Formula, Functional, Remark, ΔVt [V]
amorphous SiO2/HfO2 stack with an oxide layer whose cations are 50% lithium and 50% magnesium, ML-DFT (r2SCAN), a learned potential made the glass; this method failed a lab check; the HfO2 is largely crystalline, -0.658